These calculated values have been blurred a little, so none is exact

Q: What does approximate HSE06 give for a Cu–H defect pair (Cu_Ga–H_i) in zinc-blende GaAs?
A: The binding energy Eb (EF at the VBM, > 0 is attractive) is 1.1 eV.

Task: estimate the approximate r2SCAN result for diffusion of the Bi_Si-V_Si complex in SiC (P63mc) (4H, q=+1, unpaired electrons: 2).
Answer: migration energy barrier Em parallel to the (0 0 1) plane 6.66 eV

Task: estimate the approximate HSE06 result for a Mg–Ta defect pair (MgZr–TaZr) in monoclinic ZrO2 (P21/c) (remark: the host may rearrange around Mg_Zr–Ta_Zr(+2); the host may rearrange around Mg_Zr–Ta_Zr(+1)).
Answer: (2+/+) level relative to the valence band maximum 0.53 eV

Task: estimate the approximate HSE06 result for a Ta–Zr defect pair (TaHf–ZrHf) in monoclinic HfO2.
Answer: binding energy Eb (EF at the CBM, > 0 is attractive) -0.09 eV